| compound | space group | functional | result |
|---|---|---|---|
| Y8Al7RhO24 | P-1 | ML-DFT (r2SCAN) | valence-band hole effective mass 8 m0 |
| film of SiC₂N₄(100) on SrAgP(10-10) | - | ML-r2SCAN+rVV10 with HSE06 band edges | VBM of SiC₂N₄ relative to SrAgP -3.1 eV |